Surrogate-model predictions

formula; functional; work per unit area to separate the interface into two free surfaces [J m-2]
film of Y4C5(010) on Ti2Se(100); surrogate r²SCAN+rVV10; 2.85
film of TiSi(210) on Pt(111); surrogate r²SCAN+rVV10; 4.3
film of Pd5B2(201) on HoHg(111); surrogate r²SCAN+rVV10; 3.3
film of V6Si5(110) on CoSn2(110); surrogate r²SCAN+rVV10; 2.61
film of Be(0001) on NiSi(001); surrogate r²SCAN+rVV10; 2.85
film of SrO2(001) on ScN(100); surrogate r²SCAN+rVV10; 0.72
film of CoB(001) on V3S(101); surrogate r²SCAN+rVV10; 4.39
film of ZnRh2O4(100) on MgSiAs2(001); surrogate r²SCAN+rVV10; 3.57